Read every value below as a machine-learned estimate of what the stated method would give, not as a calculation or measurement. Some random noise has been added.

The impurity-modified work of separation that ML-DFT (r2SCAN) assigns to NiAl (110) on orthorhombic perovskite-structured LaScO$_3$ (100) with F impurities at 1.2e15 cm⁻² where the two meet (remark: not checked against measurements) is 1.5 J m⁻².
ML-DFT (r2SCAN) | Ca (001) on aluminium diboride-structured ScB$_2$ (10$\bar{1}$1) with 4.0 atoms/nm² of Cl where the two meet (remark: not checked against measurements) | interfacial work of separation | 1.62 J m⁻²
[ML-DFT (r2SCAN)] The work of separation (relaxed, with the impurity staying on whichever surface gives the lower energy) for Al$_3$Sc (111) deposited over 9.3e14 N atoms per square centimetre on SiC (11$\bar{2}$0) (4H type) (remark: not checked against measurements) is 2.3 J m⁻².
As for the Cu (111)/SrO-terminated cubic perovskite-structured SrTiO$_3$ (001) interface with 6.6 atoms of O per square nanometre (remark: not checked against measurements), the separation energy per unit area (after relaxation, impurity kept on the side that minimizes the energy) with ML-DFT (r2SCAN) comes out at 1.0 J m⁻².
Within ML-r²SCAN+rVV10, the film-substrate work of separation (including relaxation, with the impurity remaining on the surface where it is more stable) for the Cd (0001)/lithium niobate-structured LiTaO$_3$ (11$\bar{2}$0) boundary decorated with 3.7 C atoms per square nanometre (remark: this method failed a lab check: a work of adhesion's change between two substrates) comes to 0.3 J m⁻².
For the separation energy per unit area (after relaxation, impurity kept on the side that minimizes the energy) for Au (111)/B-type pentoxide-structured Nb$_2$O$_5$ (111) with 5.0e14 atoms/cm² of H between film and substrate (remark: not checked against measurements), the ML-DFT (r2SCAN) value is 0.30 J m⁻².
Going by ML-DFT (r2SCAN), the relaxed interfacial work of separation for Os (0001)/ZrO2-terminated cubic perovskite-structured BaZrO$_3$ (001) with C at 2/3 monolayer coverage between film and substrate (remark: not checked against measurements) should be about 1.1 J m⁻².
Our ML-DFT (r2SCAN) estimate of the interfacial work of separation for Sb (0001) on FeSi-structured CoSi (001) with 7.8e14 N atoms per square centimetre trapped beneath the film (remark: not checked against measurements) is 0.2 J m⁻².
